Estimated by a model fitted to DFT

[surrogate r²SCAN+rVV10] LaZn5(10-10) on a zinc selenide (110) substrate (remark: this method failed a lab check: work of separation): ideal work of separation (W_sep) = 1.62 J m-2
[surrogate r²SCAN+rVV10] Cmcm VB(010) on Fm-3m NiO(100) (remark: this method failed a lab check: work of separation): ideal work of separation (W_sep) = 3.58 J m-2
[surrogate r²SCAN+rVV10] Fm-3m Au(110) on Pm-3n W(110): ideal work of separation (W_sep) = 4.12 J m-2
[surrogate r²SCAN+rVV10] pentaniobium trisilicide (101) on a potassium chloride (110) substrate (remark: this method failed a lab check: work of separation): ideal work of separation (W_sep) = 0.73 J m-2
[surrogate r²SCAN+rVV10] A15 tungsten(100) on an yttrium diboride (11-20) substrate: ideal work of separation (W_sep) = 3.99 J m-2
[surrogate r²SCAN+rVV10] tungsten carbide (10-10) on a RbDyS2(10-14) substrate (remark: this method failed a lab check: work of separation): ideal work of separation (W_sep) = 1.03 J m-2
[surrogate r²SCAN+rVV10] Nb2Se(001) on a zinc hexafluorostannate (01-12) substrate (remark: this method failed a lab check: work of separation): ideal work of separation (W_sep) = 0.7 J m-2
[surrogate r²SCAN+rVV10] Pnnm CuSe2(010) on Fm-3m NaBr(110) (remark: this method failed a lab check: work of separation): ideal work of separation (W_sep) = 0.23 J m-2
[surrogate r²SCAN+rVV10] LuMg(110) on an YNiSb(110) substrate (remark: this method failed a lab check: work of separation): ideal work of separation (W_sep) = 2.25 J m-2
[surrogate r²SCAN+rVV10] sodium(111) on a scandium trialuminide (110) substrate: ideal work of separation (W_sep) = 0.92 J m-2
[surrogate r²SCAN+rVV10] palladium(111) on an iridium oxide (100) substrate: ideal work of separation (W_sep) = 2.25 J m-2
[surrogate r²SCAN+rVV10] niobium(100) on a silver thioarsenite (11-20) substrate (remark: this method failed a lab check: work of separation): ideal work of separation (W_sep) = 3.59 J m-2
[surrogate r²SCAN+rVV10] Cmmm Ta5B6(010) on Fm-3m HfC(100): ideal work of separation (W_sep) = 4.72 J m-2
[surrogate r²SCAN+rVV10] lithium phosphate (010)/copper(001) interface (remark: this method failed a lab check: a work of adhesion's change between two substrates): separation work = 0.68 J m-2
[surrogate r²SCAN+rVV10] I4/mcm CuAl2(110) on R32 Ni3Se2(10-11): ideal work of separation (W_sep) = 1.77 J m-2
[surrogate r²SCAN+rVV10] copper germanium telluride (121) on a Cu2CdGeTe4(110) substrate (remark: this method failed a lab check: work of separation): ideal work of separation (W_sep) = 0.75 J m-2
[surrogate r²SCAN+rVV10] osmium(10-11) on a RbSmSe2(10-11) substrate (remark: this method failed a lab check: work of separation): ideal work of separation (W_sep) = 1.41 J m-2
[surrogate r²SCAN+rVV10] Co2MnSn(100) on a SiGe(110) substrate (remark: this method failed a lab check: work of separation): ideal work of separation (W_sep) = 3.47 J m-2
[surrogate r²SCAN+rVV10] P-31c Ti6O(10-10) on Pmmn Cu3Ge(100): ideal work of separation (W_sep) = 3.38 J m-2
[surrogate r²SCAN+rVV10] Sc5Si3(0001) on a radium fluoride (111) substrate (remark: this method failed a lab check: work of separation): ideal work of separation (W_sep) = 1.4 J m-2
[surrogate r²SCAN+rVV10] Pm-3m SmRh(110) on P213 CoSi(110): ideal work of separation (W_sep) = 3.15 J m-2
[surrogate r²SCAN+rVV10] diplatinum silicide (100) on a Ni3Sn4(001) substrate: ideal work of separation (W_sep) = 2.6 J m-2
[surrogate r²SCAN+rVV10] Ir3Ge7(100) on a barium peroxide (001) substrate (remark: this method failed a lab check: work of separation): ideal work of separation (W_sep) = 1.25 J m-2
[surrogate r²SCAN+rVV10] tantalum hemicarbide (0001) on a neodymium aluminate (11-20) substrate (remark: this method failed a lab check: work of separation): ideal work of separation (W_sep) = 2.42 J m-2
[surrogate r²SCAN+rVV10] Zr2Ni(211) on a tantalum nitride (10-10) (P-6m2) substrate: ideal work of separation (W_sep) = 3.84 J m-2
[surrogate r²SCAN+rVV10] Cu2SiSe3(010) on a zinc-blende boron nitride (110) substrate: ideal work of separation (W_sep) = 0.3 J m-2
[surrogate r²SCAN+rVV10] palladium silicide (10-10) on a niobium tetratelluride (110) substrate: ideal work of separation (W_sep) = 1.24 J m-2
[surrogate r²SCAN+rVV10] Cmcm CrB(010) on P-3m1 ZrTe2(0001): ideal work of separation (W_sep) = 1.6 J m-2
[surrogate r²SCAN+rVV10] Mo3Ge(100) on a lanthanum borate (101) substrate (remark: this method failed a lab check: work of separation): ideal work of separation (W_sep) = 1.54 J m-2
[surrogate r²SCAN+rVV10] Pnma YScO3(001) on Pnma LaGaO3(100): ideal work of separation (W_sep) = 3.03 J m-2
[surrogate r²SCAN+rVV10] trigonal germanium dioxide (10-11) on an aluminum nitride (10-10) substrate: ideal work of separation (W_sep) = 1.88 J m-2
[surrogate r²SCAN+rVV10] trichromium silicide (100) on a NaScO2(10-14) substrate (remark: this method failed a lab check: work of separation): ideal work of separation (W_sep) = 1.49 J m-2